# Learned estimates of DFT results for known or invented materials

Within ML-DFT-r2SCAN, Ga1 Mg1 Pb1 Sc1 (space group P3̄m1) is found to have an elastic modulus (E) of 59 GPa. Within ML-r²SCAN+rVV10, Ge1 S3 Y4 (space group Pm3̄m) is found to have an elastic modulus (E) of 150 GPa. Within ML-r²SCAN+rVV10, As2 Si1 Te3 Y6 (space group C2/m) is found to have an elastic modulus (E) of 117 GPa. Within ML-r²SCAN+rVV10, LiAg2SbSe4 (space group I-4) is found to have an elastic modulus (E) of 28.6 GPa. LiBa2NpO6 (space group C2/m) was studied in ML-DFT-r2SCAN, where its elastic modulus (E) equals 97 GPa. AlCu6O8 (space group Fm-3m) was studied in ML-r²SCAN+U+rVV10, where its elastic modulus (E) equals 113 GPa. Li2AlGe3B15Mo4 (space group Pm) was studied in ML-DFT-PBEsol, where its elastic modulus (E) equals 335 GPa. Within ML-DFT-r2SCAN, Cs1 F5 K2 Mg1 (space group Immm) is found to have an elastic modulus (E) of 55 GPa. Zr4GaC2 (space group Cmcm) was studied in ML-DFT-r2SCAN, where its elastic modulus (E) equals 254 GPa. Ba4SnSb (space group I4mm) was studied in ML-r²SCAN+rVV10, where its elastic modulus (E) equals 29.9 GPa. Within ML-DFT-r2SCAN, Sr3PtAl2 (space group Pnma) is found to have an elastic modulus (E) of 35.8 GPa. Ti3VGa2 (space group Cmmm) was studied in ML-DFT-r2SCAN, where its elastic modulus (E) equals 149 GPa. Ca2Cu2Si (space group Cmcm) was studied in ML-DFT-r2SCAN, where its elastic modulus (E) equals 71 GPa. Within ML-DFT-r2SCAN, RbLiPtF6 (space group R3m) is found to have an elastic modulus (E) of 34.4 GPa. Within ML-DFT-r2SCAN, Ba4 Cu3 Ga1 S1 Se5 (space group P2/m) is found to have an elastic modulus (E) of 64 GPa. Within ML-DFT-r2SCAN, Cd8 Hg4 Mo1 O17 Zn6 (space group P1) is found to have an elastic modulus (E) of 47.4 GPa. Hf1 Nb1 Sb1 (space group I4/mmm) was studied in ML-DFT-r2SCAN, where its elastic modulus (E) equals 107 GPa. Within ML-DFT-r2SCAN, Al3 Hf2 Ir2 Ni1 Sn1 (space group Amm2) is found to have an elastic modulus (E) of 210 GPa. Within ML-r²SCAN+rVV10, Bi3 Ca2 Sn1 Zn1 (space group P4̄m2) is found to have an elastic modulus (E) of 42.4 GPa. ordered YSb₀.₇₅P₀.₂₅ (space group Cmmm) was studied in ML-r²SCAN+rVV10, where its elastic modulus (E) equals 110 GPa. Ag6 Er5 Hg9 (space group P1) was studied in ML-DFT-r2SCAN, where its elastic modulus (E) equals 65 GPa. Within ML-r²SCAN+U, Cr1 H1 O4 Sn1 (space group P4/mbm) is found to have an elastic modulus (E) of 221 GPa. Within ML-DFT-r2SCAN, Er42Al7Co15 (space group Immm) is found to have an elastic modulus (E) of 84 GPa. Within ML-r²SCAN+rVV10, Bi4Te5S (space group C2/m) is found to have an elastic modulus (E) of 43.4 GPa. Within ML-r²SCAN+rVV10, Be2GeSiP4 (space group P21) is found to have an elastic modulus (E) of 177 GPa. Within ML-DFT-r2SCAN, CuLa2O3 (space group Immm) is found to have an elastic modulus (E) of 152 GPa. O8 Pb1 Sr6 (space group Fm3̄m) was studied in ML-DFT-r2SCAN, where its elastic modulus (E) equals 127 GPa. Bi8 Ho8 Mg7 Mn1 O32 (space group C2) was studied in ML-DFT-r2SCAN, where its elastic modulus (E) equals 125 GPa. Within ML-DFT-r2SCAN, KBaGeVO6 (space group F-43m) is found to have an elastic modulus (E) of 274 GPa. Ru23B6 (space group Fm-3m) was studied in ML-DFT-r2SCAN, where its elastic modulus (E) equals 372 GPa. Ir4 La1 Th1 (space group R3m) was studied in ML-DFT-r2SCAN, where its elastic modulus (E) equals 180 GPa. Within ML-DFT-r2SCAN, Co1 Nb2 Pt3 (space group P6₃/mmc) is found to have an elastic modulus (E) of 271 GPa.